Approximate values: calculated results with some random noise added.

The Eb (Fe_Ga⁰ + Va_Ga³⁻ ⇌ (Fe_Ga–Va_Ga)³⁻, energy released on pairing) for the Va_Ga-Fe_Ga associate in hexagonal gallium(III) nitride, according to approximate DFT-r2SCAN, is 0.5 eV.
As for the Fᵢ-Si_Ge associate in diamond-cubic germanium, the Eb (EF at the CBM, energy released on pairing) with approximate DFT-HSE06 comes out at about 0.66 eV.
Checked the approximate DFT-HSE06 Eb (Al_Hf⁰ + Mg_Hf⁻ ⇌ (Al_Hf–Mg_Hf)⁻, energy released on pairing) for the Mg_Hf-Al_Hf associate in ordered Hf₀.₅Zr₀.₅O₂ (Pc, compositionally ordered alloy) (remark: the host may rearrange around Al_Hf–Mg_Hf(-1)) and got about 1.29 eV.
Q: What is the approximate PBE0 Eb (N_O⁻ + N_O⁻ ⇌ (N_O–N_O)²⁻, energy released on pairing) for the N_O-N_O associate in monoclinic hafnium dioxide (P2₁/c)? A: about -0.27 eV.
Question: For the Va_O-Va_In associate in cubic indium sesquioxide, what is the Eb (Va_In³⁻ + Va_O²⁺ ⇌ (Va_In–Va_O)⁻, energy released on pairing) in approximate PBE0? Answer: 2.91 eV.
The approximate DFT-r2SCAN number for the Eb (F_O⁺ + F_O⁺ ⇌ (F_O–F_O)²⁺, energy released on pairing) of the F_O-F_O associate in beta-gallia is about -0.18 eV.
For the W_Hf-Al_Hf associate in ordered Hf₀.₅Zr₀.₅O₂ (Pc, compositionally ordered alloy), we find the approximate DFT-r2SCAN Eb (Al_Hf⁻ + W_Hf⁺ ⇌ (Al_Hf–W_Hf)⁰, energy released on pairing) to be about 0.52 eV.
This section concerns the Nb_Sn-N_O associate in rutile stannic oxide, whose Eb (N_O⁰ + Nb_Sn⁺ ⇌ (N_O–Nb_Sn)⁺, energy released on pairing) in approximate PBE0 is about -0.30 eV.
Entry for the Va_Ga-Al_Zn associate in IGZO (P2/m, compositionally ordered alloy) (remark: Al_Zn–v_Ga(-2) can rearrange into a lower defect; Al_Zn–v_Ga can rearrange into a lower defect; v_Ga can rearrange into a lower defect): approximate PBE0 Eb (Al_Zn⁺ + Va_Ga³⁻ ⇌ (Al_Zn–Va_Ga)²⁻, energy released on pairing) = about 1.33 eV.
The table lists the approximate DFT-HSE06 Eb (EF at the VBM, energy released on pairing) for the B_Ga-As_Ga associate in ZB gallium(III) arsenide as about -0.11 eV.
